Learned estimates of DFT results for materials that may not exist:

pyrite-type PtAs2(110)/cubic BaSnO3(110), fit 3 / ML-r2SCAN+rVV10 (remark: this method failed a lab check) / work of separation: 1.43 J/m²
rhombohedral B6P(01-12)/hexagonal GaAs(0001)A / ML-r2SCAN+rVV10 (remark: this method failed a lab check) / work of separation: 2.35 J/m²
rock-salt HoAs(100)/CsCl-type ThTe(110) / ML-r2SCAN+rVV10 (remark: this method failed a lab check) / work of separation: 1.28 J/m²
P6/mmm YbSi2(11-20) on Pnma SrZnO2(001) / ML-r2SCAN+rVV10 (remark: this method failed a lab check) / work of separation: 1.51 J/m²
tetragonal AlInAs2(100) [zincblende (110)]/cubic Co2MnSi(110) / ML-r2SCAN+rVV10 (remark: this method failed a lab check) / work of separation: 2.46 J/m²
cubic BaNbO3(100)/orthorhombic BaPdS2(010) / ML-r2SCAN+rVV10 (remark: this method failed a lab check) / work of separation: 1.37 J/m²
Fm-3m RbF(100) on R-3m B6As(10-11) / ML-r2SCAN+rVV10 (remark: this method failed a lab check) / work of separation: 0.20 J/m²
trigonal Mg3Nb6O11(11-20)/rhombohedral AlF3(10-14) / ML-r2SCAN+rVV10 (remark: this method failed a lab check) / work of separation: 1.61 J/m²
cubic Tl2PtCl6(111)/β-PbF2(111) / ML-r2SCAN+rVV10 (remark: this method failed a lab check) / work of separation: 0.35 J/m²
hexagonal PdTe(0001)/zircon-type GdVO4(100) / ML-r2SCAN+rVV10 (remark: this method failed a lab check) / work of separation: 0.46 J/m²
L12 ScRh3(111)/hexagonal Ni(0001) / ML-r2SCAN+rVV10 (remark: this method failed a lab check) / work of separation: 4.45 J/m²
hexagonal TaB2(0001)/cubic LaTe(100) / ML-r2SCAN+rVV10 (remark: this method failed a lab check) / work of separation: 2.33 J/m²
α-Mg3Sb2(01-11)/monoclinic As2Te3(100) / ML-r2SCAN+rVV10 (remark: this method failed a lab check) / work of separation: 0.37 J/m²
P4/nmm CuMnAs(100) on R-3m B6P(10-11) / ML-r2SCAN+rVV10 (remark: this method failed a lab check) / work of separation: 2.66 J/m²
rhombohedral Ti8C5(01-15)/rhombohedral La4Ti3O12(0001) / ML-r2SCAN+rVV10 (remark: this method failed a lab check) / work of separation: 2.25 J/m²
cubic CdTe(110)/hexagonal ZnO(10-10) / ML-r2SCAN+rVV10 (remark: this method failed a lab check) / work of separation: 0.62 J/m²
B2 ErMg(110)/hexagonal TaB2(0001) / ML-r2SCAN+rVV10 (remark: this method failed a lab check) / work of separation: 4.36 J/m²
hexagonal BeO(0001)B/cubic Si(110), fit 3 / ML-r2SCAN+rVV10 (remark: this method failed a lab check) / work of separation: 1.15 J/m²
β′-TaRu(101)/fluorite-type PtIn2(110) / ML-r2SCAN+rVV10 (remark: this method failed a lab check) / work of separation: 2.93 J/m²
I4/mmm MoSi2(001) on Fddd Ag2SO4(111) / ML-r2SCAN+rVV10 (remark: this method failed a lab check) / work of separation: 1.64 J/m²
hexagonal PbI2(0001) [4H polytype]/tetragonal BaTiO3(100) / ML-r2SCAN+rVV10 (remark: this method failed a lab check) / work of separation: 0.29 J/m²
L10 MnPt(110)/chalcopyrite MgGeAs2(110) / ML-r2SCAN+rVV10 (remark: this method failed a lab check) / work of separation: 2.19 J/m²
cubic K2O(111)/cubic Mg2Sn(111) / ML-r2SCAN+rVV10 (remark: this method failed a lab check) / work of separation: 0.75 J/m²
rock-salt KF(100)/orthorhombic Fe3C(110) / ML-r2SCAN+rVV10 (remark: this method failed a lab check) / work of separation: 0.63 J/m²